Estimated by a model fitted to DFT

With ML-estimated r2SCAN, we obtain for mobile interstitial Te carrying total charge 0 in rutile SnO2 a long-range migration barrier of 0.62 eV. Calculations on the nearest-neighbour pair of substitutional Na on the Si site and substitutional S on the O site in α-quartz SiO2 with ML-predicted HSE06 yield a E_B (neutral) of 4.66 eV. With estimated HSE06, we obtain for La at a site normally held by Hf in the first coordination shell of substitutional Fe on the Hf site in hafnon (HfSiO4) a reaction energy gain for Fe_Hf(+1) + La_Hf(0) → Fe_Hf–La_Hf(+1) of 0.53 eV. Calculations on arsenic replacing a germanium atom next to substitutional arsenic on the germanium sublattice in SiGe, ordered as zinc blende (the real alloy is random) with ML-predicted HSE06 (remark: shallow levels aren't counted) yield a E(+1/0) − E_VBM of 1.05 eV. With ML-estimated DFT (r2SCAN), we obtain for vanadium migration by the interstitial mechanism in Y2O3 (Ia-3) (bixbyite, charge +3) a migration barrier of 1.88 eV. Calculations on Ca on Ga's site next to interstitial K in wurtzite GaN with surrogate HSE06 yield a fixed-charge binding energy (q = +1) of 0.36 eV. Calculations on the nearest-neighbour configuration of one Sr atom in place of a host Zr atom and La on the Zr sublattice in Hf0.5Zr0.5O2 in hafnia's polar orthorhombic form, with Hf and Zr in alternate (001) planes with ML-HSE06 (remark: shallow levels aren't counted) yield a position of the +2/+1 level above the VBM of 0.46 eV. Calculations on a nearest-neighbor pair of a hydrogen atom at an interstitial site and a hydrogen interstitial in B1 MgO with ML-predicted HSE06 yield a binding energy associated with H_i(+1) + H_i(+1) → H_i–H_i(+2) of -0.08 eV. Calculations on the Al_Si-N_i complex in 4H-SiC with ML-predicted HSE06 yield a binding energy in the neutral charge state of 1.83 eV. With ML-estimated HSE06, we obtain for B on W's site next to P on W's site in bulk 2H-WSe2 a charge-neutral pair binding energy of 0.51 eV. Calculations on N on the P sublattice and the Cl-on-P substitution on neighbouring sites in zinc-blende InP with ML-predicted HSE06 (remark: shallow levels aren't counted) yield a transition level for +2/+1 relative to the VBM of 1.06 eV. Calculations on Al replacing a Si atom paired with a Mn atom at an interstitial site in beta-Si3N4 with ML-predicted HSE06 yield an energy gain upon Al_Si(-1) + Mn_i(+2) → Al_Si–Mn_i(+1) of 1.62 eV.